Surrogate-model predictions for possibly hypothetical materials (not calculations)

| Crystal | Space group | System | Theory | Remark | Result |
|---|---|---|---|---|---|
| orthorhombic AgNi₂Cu₄La₂Ge | Cmmm | - | ML-r²SCAN | - | plasma frequency ωp 3.9 eV |
| amorphous Si52Ba35B13 oxide | - | - | ML-r2SCAN+rVV10 | a learned potential made the glass | density (d) 3.7 g cm⁻³ |
| orthorhombic CoGe₂(100) | Pnma | - | ML-r²SCAN | - | work function φ 4.7 eV |
| β-(In₀.₁₂₅Ga₀.₈₇₅)₂O₃/β-Al₁.₂₅In₀.₅Ga₀.₂₅O₃ (substrate: β-AlGaO₃(001)) | - | - | an ML model of a dielectric-dependent hybrid + SOC | this method failed a lab check | ΔEc (β-Al₁.₂₅In₀.₅Ga₀.₂₅O₃ relative to β-In₀.₂₅Ga₁.₇₅O₃) 0.6 eV |
| orthorhombic IrCuTi₁₁YO₂₇ | Pmmm | - | ML-r2SCAN+U+rVV10 | - | formation energy -3.0 eV/atom |
| hexagonal Ba₃BO₃As | P6₃/mmc | oxygen-site bromine, growth conditions giving the lowest defect formation energy | ML-r2SCAN with HSE06 band edges | further charges may be stable | formation energy for EF in the middle of the band gap 2.3 eV |
| triclinic C₁₃H₁₃NO₆(001) | P1̄ | - | ML-r2SCAN+rVV10 | - | ionization potential 5.7 eV |
| monoclinic Cu₄Co₁₆Al₈BeMn₃ | P2/m | - | ML-r²SCAN | - | bulk modulus B0 177 GPa |
| tetragonal AgKO | I4/mmm | oxygen-site bromine | ML-HSE06 | further charges may be stable | (1+/0) level relative to the valence band maximum 1.9 eV |
| Re in contact with Si(001), with segregated In | - | - | ML-r²SCAN | - | interfacial energy per unit area (γ_int) 1.2 J/m² |
| BHfOx glass (B:Hf = 82:18) | - | - | ML-r2SCAN with HSE06's shift | a learned potential made the glass; this method failed a lab check | predicted Tauc-plot optical bandgap 6.6 eV |
| monoclinic Rh₂Dy₃O₂ | C2/m | - | ML-r²SCAN | - | plasma frequency ωp 3.0 eV |